Estimates, from a fitted model

Inset: monoclinic indium(III) chloride [C2/m, no. 12]; ML-estimated T_m = 753 K.
WSe$_{1.76}$Te$_{0.24}$ (RT): ML-estimated C_44 = 25.5 GPa
La2ZrCdS6 has an ML-estimated band gap of approximately 0.05 eV.
Does anyone have the ML-estimated thermal conductivity of TlZnIn$_{2}$AsSe$_{6}$ handy?
It's 0.67 W m⁻¹ K⁻¹.